These calculated values have been blurred a little, so none is exact

Crystal; Symmetry; System; Functional; Remark; Result
4H-SiC; -; Al-on-Si substitution next to the O interstitial (Al_Si–O_i); approximate hybrid DFT (HSE06); -; transition level below conduction band (-1/-3) 0.23 eV
diamond cubic Si; -; Sb on a lattice site next to a native Si interstitial (Sb_Si–Si_i); approximate hybrid DFT (HSE06); Sb_Si–Si_i(+1) is lower with its parts further apart; transition level below conduction band (+2/+1) 0.96 eV
alpha-quartz SiO2; P3_221; native O interstitial (O_i); approximate hybrid DFT (HSE06); -; transition level below conduction band (-1/-2) 3.47 eV
monoclinic HfO2; P2_1/c; Al-on-Hf substitution next to a Ta-on-Hf substitution (Al_Hf–Ta_Hf); approximate hybrid DFT (HSE06); -; transition level below conduction band (0/-1) 1.09 eV
α-Al2O3; R-3c; Ca-on-Al substitution (Ca_Al); approximate hybrid DFT (HSE06); -; transition level below conduction band (0/-1) 6.71 eV